Formula	Symmetry	System	Method	Remark	Result
NaCa$_2$Y$_2$ScO$_7$	P3	-	ML-r2SCANh	-	formation energy from the elements -3.40 eV atom⁻¹
Hg$_3$S$_2$Cl$_2$	I2$_1$3	-	ML-DFT-HSE06	-	optical permittivity ε$_{opt}$ 4.80
Mg$_3$GaN$_3$	R3m	-	ML-DFT-HSE06	-	predicted band gap 2.08 eV
Ga$_{0.5}$In$_{0.5}$P–Ga$_{0.875}$In$_{0.125}$As heterointerface on Si$_{0.03}$Ge$_{0.97}$(001)	-	-	ML-HSE06 + SOC	this method failed a lab check	valence band offset E$_v$(In$_{0.5}$Ga$_{0.5}$P) − E$_v$(In$_{0.125}$Ga$_{0.875}$As) -0.50 eV
Zn (0001)/monazite-type LaPO$_4$ (010) stack	-	-	ML-r2SCAN+rVV10 with HSE06 band edges	-	Schottky barrier to the conduction band 3.33 eV
Sc4AsSe3	R-3m	(02-21) surface	ML-RPBE	-	CH$_3$ adsorption energy (RPBE) 0.65 eV
Ni$_{12}$RuBi$_3$	I4/mmm	-	ML-DFT-r2SCAN	-	predicted band gap 0.00 eV
fcc Ga	-	isolated Cr impurity	ML-DFT-r2SCAN	-	E$_{sol}$ relative to the pure solute element 0.07 eV
Tl$_2$MgHfSe$_4$	P2/m	-	ML-r2SCAN+rVV10	-	average electron effective mass 0.52 m_e
Ba4VZn3Ni3Te3Au	I4/mmm	-	ML-DFT-r2SCAN	-	average linear thermal expansion coefficient at 300 K 16.2 ppm/K
Rh (111)/rock salt-type NbN (110) stack	-	-	ML-r2SCAN+rVV10	this method failed a lab check	interfacial work of separation 4.21 J m⁻²
Li$_7$Ba$_6$Cu$_3$CdGe$_4$Si$_2$S$_{24}$	P2	P$_{S}$ defect	an ML model of the study of a defect (r2SCAN, against HSE06's band edges)	further charges may be stable	defect formation enthalpy at mid-gap E$_F$ under the growth conditions most favourable to the defect 1.28 eV
BaLaGaTiO$_6$	F$\bar{4}$3m	Ga$_{i}$ defect, at the defect's most favorable μ limit	ML-r2SCAN with HSE06 band edges	further charges may be stable	midgap formation energy 3.31 eV
Ag$_{0.5}$K$_{0.5}$NbO$_3$–PbSnO$_3$ heterointerface on PrScO$_3$(001)	-	-	an ML model of a dielectric-dependent hybrid + SOC	this method failed a lab check	valence band offset E$_v$(K$_{0.5}$Ag$_{0.5}$NbO$_3$) − E$_v$(PbSnO$_3$) -0.14 eV
Ta$_4$MnV$_6$S$_{12}$O$_{14}$	Cc	-	ML-r2SCAN+U	-	average electron effective mass 5.5 m_e
Ho$_3$SbTe$_2$	C2/c	(021)-oriented surface	ML-r2SCAN+rVV10	-	specific surface energy 0.79 J m⁻²
AlB2-type YSi$_2$ (10$\bar{1}$1)/monoclinic LuNbO$_4$ (110) stack	-	-	ML-r2SCAN+rVV10 with HSE06 band edges	this method failed a lab check	Schottky barrier to the conduction band 1.18 eV
Bi (0001)/Ca-terminated orthorhombic perovskite-type CaTiO$_3$ (010) stack	-	-	ML-r2SCAN+rVV10 with HSE06 band edges	-	Schottky barrier to the conduction band 2.04 eV
ordered Hf$_{0.125}$Ti$_{0.875}$O$_2$	P2/m	(201)-oriented surface	ML-RPBE	-	H adsorption energy (RPBE) 0.08 eV
AlSb–In$_{0.875}$Ga$_{0.125}$As$_{0.8125}$Sb$_{0.1875}$ heterointerface on InP(001)	-	-	ML-HSE06 + SOC	this method failed a lab check	conduction band offset E$_c$(In$_{0.875}$Ga$_{0.125}$As$_{0.8125}$Sb$_{0.1875}$) − E$_c$(AlSb) -0.98 eV
TiSi$_2$ (010) (Cmcm)/monoclinic Sb$_2$AsS$_2$ (20$\bar{1}$) junction	-	-	ML-r2SCAN+rVV10	this method failed a lab check	interfacial work of separation 1.50 J m⁻²
LuBi3O6	P21/m	(001) surface	ML-r2SCAN+U+rVV10	-	specific surface energy 0.48 J m⁻²
Nb$_7$Ni$_6$ mu phase	-	-	ML-DFT-r2SCAN	-	modulus of rigidity 94 GPa
Zr$_2$Pd$_2$B$_3$	C2/m	Va$_{Zr}^{0}$ defect, zirconium-rich environment	ML-DFT-r2SCAN	-	E$_{form}$ 4.23 eV
SrSb$_2$Br$_{12}$	P$\bar{1}$	-	ML-r2SCAN and r2SCAN+rVV10	-	ε$_s$ 6.9
TiAu6Al	C2/m	-	ML-DFT-r2SCAN	-	average linear thermal expansion coefficient at 300 K 15.6 ppm/K
Ba3SrLa4Mn4N16	P43212	(103) surface	ML-DFT-r2SCAN	-	specific surface energy 1.05 J m⁻²
FeCr$_2$S$_4$	Fd$\bar{3}$m	-	ML-r2SCAN+rVV10	without LO-TO splitting	highest-frequency Γ mode without LO–TO splitting 383 cm⁻¹
YMgAlSe4	Imma	V on Mg's site	ML-DFT-HSE06	further charges may be stable	(+/0) defect level above the top of the valence band 0.69 eV
SnIr$_2$O$_6$	Pmma	-	ML-r2SCAN+rVV10	-	predicted band gap 0.00 eV
V$_2$CoIrSi$_2$	Cc	-	ML-DFT-r2SCAN	-	κ$_L$ (avg., isotopically pure, 300 K, r2SCAN-BTE) 17.5 W m⁻¹ K⁻¹
ZrC (100)/ML GaTe junction	-	-	ML-r2SCAN+rVV10	-	ideal work of separation (unrelaxed) 0.44 J m⁻²